All values below are estimates from a machine-learned model of what the named method would give, not calculations or measurements. Some random noise has been added.

This section concerns a single Cl atom replacing O and Ta at a site normally held by Al side by side in rhombohedral LaAlO3, whose neutral binding energy (referenced to the two isolated neutral defects, positive if pairing is favoured) in ML-predicted HSE06 is -1.25 eV.
Within ML-predicted r2SCAN, the segregation energy per dopant atom for Sb on a host lattice site at an interface site in the Mg (hcp)/Si(111) stack (remark: an idealized interface) comes to -1.4 eV.
This section concerns a pair of adjacent defects in SiGe, ordered as zinc blende (the real alloy is random) comprising Sb substituting for Si and Au substituting for Si (remark: all defects neutral), whose pairwise binding energy in ML-predicted HSE06 is 1.3 eV.
Within ML-predicted r2SCAN+rVV10, the relaxed separation energy per unit area for Ru(0001) deposited over Cl at a coverage of 0.91 ML on X1 oxyorthosilicate-type La2SiO5(-101) (remark: this method failed a lab check: a work of adhesion's change between two substrates) comes to 0.91 J/m2.
The entry for a vacancy decorated with three N and one Te on adjacent substitutional sites in silicon records the ML-predicted HSE06 full dissociation energy (cost of separating the cluster into a vacancy and individual dopants, all neutral) as 10.77 eV.
Estimated dopant segregation energy for the Zr5Ge3/Ge(110) heterointerface hosting one S atom in an interstitial position (remark: an idealized interface) (ML-predicted r2SCAN): about -3.0 eV.
Property: neutral-state binding energy; system: an added F atom on top of the layer and F on the Mo sublattice in adjacent positions in the monolayer MoTe2 lattice; ML-predicted HSE06 value: about 2.1 eV.
We report the ML-predicted HSE06 interstitial trapping energy (energy before capture minus energy after, neutral charge states throughout) for the Be2V complex in Ge (Fd-3m) with Cl at an interstitial site attached as about 4.3 eV.
For K(110) on B-ended CuAl2-type Ta2B(001) with O impurities at 8.2e14 cm⁻² where the two meet (remark: not checked against measurements), the ML-predicted r2SCAN relaxed interfacial work of separation is 1.2 J/m2.
Evaluating the binding energy for vanadium substituting for Si and Ga occupying one Ge site on neighbouring sites in SiGe (remark: all defects neutral) with ML-predicted HSE06 gives 1.04 eV.
The table lists the ML-predicted r2SCAN+rVV10 relaxed work of separation for the Au(111)/Mo-ended rhombohedral MoB2-type MoB2(0001) stack with Cl at a dose of 3.6e14 cm^-2 between the layers (remark: this method has passed no lab check, and failed one on pairs that react) as about 1.4 J/m².
Our ML-predicted HSE06 estimate of the defect binding energy (pair and separate parts all uncharged, positive means bound) for a single Sc atom replacing Si adjacent to a single O vacancy in Si2N2O (Cmc21) is 2.6 eV.
This section concerns substitutional S in the interfacial region of YPd3/Si(001) (remark: an idealized interface), whose segregation energy in ML-predicted r2SCAN is -2.3 eV.
The table lists the ML-predicted HSE06 pair binding strength (energy by which the neutral pair lies below its separate neutral constituents) for the nearest-neighbour configuration of the Se-on-N substitution and substitutional Ru on the B site in BN (P63/mmc) as 3.7 eV.
[ML-predicted r2SCAN] The dopant segregation energy for Mg at a site normally held by Ge in the interfacial region of ScB2 (relaxed from COD 1510831)/Ge(001) (remark: an idealized interface) is -2.2 eV.
Property: capture energy (drop in energy on adding one neutral interstitial to the neutral cluster); system: the complex formed when Co at an interstitial site joins a vacant site bordered by three Se in substitutional positions in Ge (Fd-3m); ML-predicted HSE06 value: 2.2 eV.
Result for the Mg(0001)/Ti-ended Ti2AlN(0001) (211 MAX structure) stack with 9.1e14 Cl atoms per square centimetre between the layers (remark: this method has passed no lab check, and failed one on pairs that react), ML-predicted r2SCAN+rVV10 level, impurity-modified work of separation: 0.4 J/m2.
This section concerns Cd on the Ge sublattice and W at a site normally held by Ge side by side in SiGe, ordered as zinc blende (the real alloy is random) (remark: all defects neutral), whose pair binding energy in ML-predicted HSE06 is 0.5 eV.
